{"compound": "TlH₂PO₄", "space_group": "P-1, No. 2", "method": "ML-DFT (r2SCAN)", "modulus of rigidity (G) [GPa]": 9.2}
{"compound": "Cs₂NpRuWBr₄O₆", "space_group": "C2/c, No. 15", "method": "ML-r²SCAN+rVV10", "effective mass of holes [m₀]": 8.5}
{"compound": "ZnAgGe2Pd12", "space_group": "P-3m1", "system": "(01-11) surface", "method": "an ML model of the study of adsorption in HSE06 (starting from r²SCAN's structures)", "adsorption energy E_ads of Cl at the HSE06 level [eV]": -0.86}
{"compound": "Tm₂ZnGe₂O₈ (20-1)", "space_group": "Cm, No. 8", "method": "an ML model of the study of adsorption in HSE06 (starting from r²SCAN's structures)", "adsorption energy E_ads of S at the HSE06 level [eV]": 1.17}